ML-r2SCAN+rVV10 predicts that Fr4RbK3H8 (francium rubidium potassium hydride) [R-3m] has a hole mass (in the ab plane) of 0.91 m_e. ML-DFT-r2SCAN predicts that ZnFeS2 (zinc iron sulfide) [I-42d] has a hole mass (in the ab plane) of 4.7 m_e.